Q: What does ML-DFT-r2SCAN give for Gd9Dy6Sc15Mn10 in Pnma?
A: The Pugh's ductility index (B/G) is 1.7.